# Approximate values from a learned model for known or invented materials (not calculations)

SmAlSF4 in P-42m by ML-r2SCAN meta-GGA (remark: 4f levels left out) => estimated band gap E_g 3.20 eV
Ti-Ni-Rh-Ga compound Ti3NiRh2Ga3 in P-62m by ML-r2SCAN meta-GGA => estimated band gap E_g 0.00 eV
V5Ge4 in Pc by ML-r2SCAN meta-GGA => estimated band gap E_g 0.00 eV
zirconium nickel phosphide (ZrNi5P2) in Immm by ML-r2SCAN meta-GGA => estimated band gap E_g 0.00 eV